Approximate values from a learned model for real and hypothetical materials (not simulated directly)

[ML-r2SCAN+rVV10] Cd1 Mg3 N6 Sb2 (space group P21): modulus of rigidity = 60 GPa
[ML-r2SCAN] Cu2 Mn3 (space group R-3m): modulus of rigidity = 52 GPa
[ML-r2SCAN] Ag2 Cd1 O4 Pb1 (space group C2/m): modulus of rigidity = 21.0 GPa
[ML-r2SCAN+D4] Bi2 Pd3 Sb1 Zn1 (space group R3m): modulus of rigidity = 20.6 GPa